Q: What does ML-r²SCAN give for the (110) surface plane of Ca3Zn4Ge4 (calcium zinc germanide) (Immm)?
A: The vacuum work function is 3.5 eV.

Q: What does ML-HSE give for the (010) surface of C12H16N2NiO8 (P-1) (from the bulk band edges)?
A: The E_vac − E_VBM is 6.3 eV.